Machine-learning estimates, not calculations

Compound	Space group	System	Method	Result
β-Ga2O3	-	complex of C on the O sublattice and La at a site normally held by Ga at nearest-neighbour separation	ML-HSE06	binding energy for all-neutral constituents -0.42 eV
orthorhombic Si2N2O	-	C replacing an O atom next to a H interstitial	surrogate HSE06	binding energy when E_F lies at mid-gap 3.45 eV
silicon	-	F_i interstitial next to a nickel interstitial	ML-HSE06	binding energy at E_F = the valence band's top 0.21 eV
bixbyite In2O3	-	complex of Na at an In site and Se on the O site	ML-estimated HSE06	equilibrium binding energy at mid-gap 3.29 eV
4H-SiC	-	As_C substitutional defect as a nearest neighbour of substitutional In on the Si site	ML-predicted HSE06	binding energy evaluated at the valence band's top 0.09 eV
α-Al2O3	-	Ca on Al's site next to Sc on Al's site	ML-estimated HSE06	binding energy of the complex formed via Ca_Al(-1) + Sc_Al(0) → Ca_Al–Sc_Al(-1) 0.12 eV
crystalline InGaZnO4, with Ga and Zn ordered in rows	-	Ga on Zn's site next to S on O's site	surrogate HSE06	energy lowering upon pairing, Ga_Zn(+1) + S_O(+2) → Ga_Zn–S_O(+3) -1.01 eV
wurtzite GaN	-	complex of an Ag atom occupying a Ga site and a Li atom at an interstitial site	ML-estimated HSE06	association energy for Ag_Ga(0) + Li_i(+1) → Ag_Ga–Li_i(+1) 0.38 eV
h-BN	P63/mmc	Sc on B's site next to interstitial Li	ML-predicted HSE06	binding energy of the complex formed via Sc_B(0) + Li_i(-1) → Sc_B–Li_i(-1) 2.26 eV
Hf0.5Zr0.5O2 in hafnia's polar orthorhombic form, with Hf and Zr in alternate (001) planes	-	N occupying one O site as a nearest neighbour of a single P atom replacing Hf	ML-estimated HSE06	binding energy (positive if they attract) (Fermi level at the conduction band's bottom) -0.2 eV
zinc-blende ZnS	-	one Ag atom in place of a host Zn atom and one F atom in place of a host S atom on neighbouring sites	surrogate HSE06	fixed-charge binding energy for Ag_Zn(-1) + F_S(-1) → Ag_Zn–F_S(-2) 0.29 eV
SiGe, ordered as zinc blende (the real alloy is random)	-	Al on Ge's site next to Pd on Si's site	estimated HSE06	binding energy (positive if they attract) (Al_Ge(-1) + Pd_Si(0) → Al_Ge–Pd_Si(-1)) 0.38 eV
bixbyite Sc2O3	-	Ta on Sc's site next to a vacancy of Sc	estimated HSE06	binding energy (positive if they attract) (Ta_Sc(+1) + v_Sc(-3) → Ta_Sc–v_Sc(-2)) 1.14 eV
cubic Y2O3	Ia-3	Mg substituting for Y paired with the Si_O substitutional defect at nearest-neighbour distance	ML-HSE06	binding energy (positive if they attract) (Mg_Y(-1) + Si_O(+6) → Mg_Y–Si_O(+5)) 3.22 eV
rhombohedral perovskite LaAlO3	-	complex of a Si atom occupying an Al site and a Be atom at an interstitial site	ML-HSE06	binding energy (positive if they attract) (Si_Al(+1) + Be_i(+2) → Si_Al–Be_i(+3)) -0.13 eV
zincblende boron monoarsenide	-	defect pair of an interstitial lithium atom and an interstitial vanadium atom	ML-HSE06	complex binding energy for (Li_i–vanadium_i)^{0} formed from Li_i^{+1} + vanadium_i^{0} + e⁻ (positive means attraction) 0.69 eV
tetragonal SrTiO3	I4/mcm	Li at a Ti site beside Ag in place of one Sr atom	ML-estimated HSE06	defect-pair binding energy for Ag_Sr(+1) + Li_Ti(-1) → Ag_Sr–Li_Ti(0) 0.6 eV
monoclinic HfO2	-	vacancy on the Hf site paired with a Ni interstitial	estimated HSE06	charge-neutral pair binding energy 5.69 eV
zinc-blende GaP	F-43m	Li on the Ga site paired with a H atom at an interstitial site	ML-estimated HSE06	pair binding energy at total charge -1 1.72 eV
cubic diamond (C)	-	Al replacing a C atom paired with a Fe interstitial	ML-estimated HSE06	neutral-state association energy 4.58 eV
bulk 2H-WS2	-	substitutional Sb on the W site with Ga substituting for W as its nearest neighbour	estimated HSE06	fixed-charge binding energy (q = -2) -0.43 eV
wurtzite AlN	-	S_N-Ta_Al complex	estimated HSE06	binding energy (positive if they attract) (S_N(+1) + Ta_Al(+1) → S_N–Ta_Al(+2)) -0.36 eV
β-Si3N4	P63/m	N on the Si sublattice paired with As occupying one N site at nearest-neighbour distance	ML-HSE06	pair binding energy (As_N(0) + N_Si(-3) → As_N–N_Si(-3)) 3.09 eV
CaF2	Fm-3m	sodium on the calcium site paired with a lithium interstitial	ML-estimated HSE06	binding energy for E_F pinned at the conduction band's bottom 0.01 eV
cubic CeO2	-	N_O substitutional defect paired with the Sc_Ce substitutional defect at nearest-neighbour distance	ML-HSE06	binding energy (positive if they attract) (N_O(-1) + Sc_Ce(-1) → N_O–Sc_Ce(-2)) 0.04 eV
monoclinic ZrO2	P21/c	F atom at an interstitial site beside a Zr vacancy	ML-predicted HSE06	binding energy of the neutral pair 0.59 eV
ZB GaAs	-	Zr on the Ga site beside a Ge_Ga substitution	ML-predicted HSE06	binding energy of the complex formed via Ge_Ga(+1) + Zr_Ga(+1) → Ge_Ga–Zr_Ga(+2) -0.27 eV
zinc-blende ZnSe	-	La_Zn-Fe_i complex	ML-estimated HSE06	fixed-charge binding energy for La_Zn(+1) + Fe_i(+1) → La_Zn–Fe_i(+2) -0.25 eV
hexagonal La2O3	-	Cl_i defect directly beside Ti at a site normally held by La	ML-estimated HSE06	binding energy for Ti_La(+1) + Cl_i(-1) → Ti_La–Cl_i(0) 0.97 eV
anatase TiO2	-	Zr atom occupying a Ti site beside B substituting for Ti	ML-estimated HSE06	complex binding energy for total charge +1 0.26 eV
alpha-quartz SiO2	-	Al substituting for Si beside Ag at a Si site	estimated HSE06	binding energy (positive if they attract) (Ag_Si(-1) + Al_Si(-1) → Ag_Si–Al_Si(-2)) 0 eV
2H-WSe2	P63/mmc	Li on W's site next to interstitial Co	estimated HSE06	binding energy (positive if they attract) (Li_W(-2) + Co_i(+1) → Li_W–Co_i(-1)) 1.45 eV